Neural-network predictions for known or invented materials (not first-principles results):

With ML-DFT (r2SCAN), we obtain for C14H10BrNS in P-1 a static dielectric constant ε_0 of 4.13.

With ML-r²SCAN+rVV10 with HSE06 band edges, we obtain for Ni(001) on SrMoO4(112) (scheelite structure) an n-type barrier height of 0.99 eV.